ML-r2SCAN predicts that Ca3Ba2Ru2 (C2/m) has a volume-normalised absorption cross-section of a small spherical particle in water over 700–1350 nm of 6.9 μm²/μm³.
ML-r2SCAN predicts that TbFeGa3 (Pm-3m, No. 221) has a volume-normalised absorption cross-section of a small spherical particle in water over 700–1350 nm of 4.4 μm²/μm³.
ML-r2SCAN gives CsV3Se3 (P6_3/m, No. 176) a volume-normalised absorption cross-section of a small spherical particle in water over 700–1350 nm of 2.6 μm²/μm³.
ML-r2SCAN gives CaPd2Ge (Pnma, No. 62) a volume-normalised absorption cross-section of a small spherical particle in water over 700–1350 nm of 7.3 μm²/μm³.
ML-r2SCAN predicts that Ta4ZnMn5 (P4/mmm, No. 123) has a volume-normalised absorption cross-section of a small spherical particle in water over 700–1350 nm of 3.6 μm²/μm³.
ML-r²SCAN+rVV10 gives LaGeP2 (C2/m, No. 12) a volume-normalised absorption cross-section of a small spherical particle in water over 700–1350 nm of 2.7 μm²/μm³.
ML-r2SCAN predicts that CuAu2Sn6 (Immm) has a volume-normalised absorption cross-section of a small spherical particle in water over 700–1350 nm of 2.5 μm²/μm³.
ML-r2SCAN predicts that In3Al4 (R-3m, No. 166) has a volume-normalised absorption cross-section of a small spherical particle in water over 700–1350 nm of 0.76 μm²/μm³.
ML-r2SCAN predicts that Ti12AlGaCuPt (Cmc21) has a volume-normalised absorption cross-section of a small spherical particle in water over 700–1350 nm of 4.2 μm²/μm³.
ML-r2SCAN predicts that Bi6As2P3S (C2/m, No. 12) has a volume-normalised absorption cross-section of a small spherical particle in water over 700–1350 nm of 2.3 μm²/μm³.
ML-r²SCAN+rVV10 gives La20Si7Bi6Te9As3 (C2/m, No. 12) a volume-normalised absorption cross-section of a small spherical particle in water over 700–1350 nm of 4.3 μm²/μm³.
ML-r2SCAN gives EuCuTeSe (P4/nmm) a volume-normalised absorption cross-section of a small spherical particle in water over 700–1350 nm of 13 μm²/μm³.
ML-r2SCAN gives YCe3Mg3 (Cmmm, No. 65) a volume-normalised absorption cross-section of a small spherical particle in water over 700–1350 nm of 4.9 μm²/μm³.
ML-r2SCAN predicts that Y5NiCu2 (Pbam, No. 55) has a volume-normalised absorption cross-section of a small spherical particle in water over 700–1350 nm of 6.1 μm²/μm³.
ML-r2SCAN predicts that TbRhGa3 (Pm-3m, No. 221) has a volume-normalised absorption cross-section of a small spherical particle in water over 700–1350 nm of 5.1 μm²/μm³.
ML-r2SCAN gives Sc6CoAu2 (P-62m, No. 189) a volume-normalised absorption cross-section of a small spherical particle in water over 700–1350 nm of 5.9 μm²/μm³.
ML-r2SCAN gives CrCu2Pd (P4/mmm, No. 123) a volume-normalised absorption cross-section of a small spherical particle in water over 700–1350 nm of 4.2 μm²/μm³.
ML-r2SCAN predicts that Hf3Cu2AgIn3 (P-62m, No. 189) has a volume-normalised absorption cross-section of a small spherical particle in water over 700–1350 nm of 4.4 μm²/μm³.
ML-r2SCAN predicts that Y4InGa3 (P4/mmm) has a volume-normalised absorption cross-section of a small spherical particle in water over 700–1350 nm of 3.2 μm²/μm³.
ML-r2SCAN gives DyIr2Ge (Pnma) a volume-normalised absorption cross-section of a small spherical particle in water over 700–1350 nm of 4.3 μm²/μm³.
ML-r2SCAN predicts that In4NiFe2 (R-3m, No. 166) has a volume-normalised absorption cross-section of a small spherical particle in water over 700–1350 nm of 4.5 μm²/μm³.
ML-r2SCAN gives YTa7C3S11 (C2/m, No. 12) a volume-normalised absorption cross-section of a small spherical particle in water over 700–1350 nm of 7.9 μm²/μm³.
ML-r2SCAN gives Sc2CuB3Pt3 (F-43m, No. 216) a volume-normalised absorption cross-section of a small spherical particle in water over 700–1350 nm of 5.9 μm²/μm³.
ML-r²SCAN+rVV10 gives InMoO2 (P6_3/mmc, No. 194) a volume-normalised absorption cross-section of a small spherical particle in water over 700–1350 nm of 4.7 μm²/μm³.
ML-r2SCAN gives Sr2ScIrO6 (Fm-3m, No. 225) a volume-normalised absorption cross-section of a small spherical particle in water over 700–1350 nm of 4.2 μm²/μm³.
ML-r2SCAN predicts that PdCuGe (C2/m, No. 12) has a volume-normalised absorption cross-section of a small spherical particle in water over 700–1350 nm of 4.3 μm²/μm³.
ML-r2SCAN gives HfSc18Ni7Au47 (R3, No. 146) a volume-normalised absorption cross-section of a small spherical particle in water over 700–1350 nm of 5.2 μm²/μm³.
ML-r2SCAN gives MgCoRuP2 (I-4m2) a volume-normalised absorption cross-section of a small spherical particle in water over 700–1350 nm of 5.6 μm²/μm³.
ML-r2SCAN predicts that Y4AlB10 (P6/mmm, No. 191) has a volume-normalised absorption cross-section of a small spherical particle in water over 700–1350 nm of 9 μm²/μm³.
ML-r2SCAN gives Li4Y3Sn4 (P-42_1m, No. 113) a volume-normalised absorption cross-section of a small spherical particle in water over 700–1350 nm of 5.9 μm²/μm³.
ML-r2SCAN predicts that Mg14ScCu (P-6m2) has a volume-normalised absorption cross-section of a small spherical particle in water over 700–1350 nm of 1.9 μm²/μm³.
ML-r2SCAN predicts that Y9Zr7Ga6Ag8 (P4mm, No. 99) has a volume-normalised absorption cross-section of a small spherical particle in water over 700–1350 nm of 4.9 μm²/μm³.